Estimated by a model fitted to DFT

HfZrO4 (Pc), nearest-neighbor pair of interstitial manganese and interstitial lithium, an ordered alloy by ML-predicted HSE06 => charge-conserving binding energy for Li_i(+1) + Mn_i(+3) → Li_i–Mn_i(+4) -0.23 eV
4H-SiC (P63mc), single B atom replacing Si immediately neighbouring K at an interstitial site by surrogate HSE06 => binding energy (Fermi level at the conduction band's bottom) 0.94 eV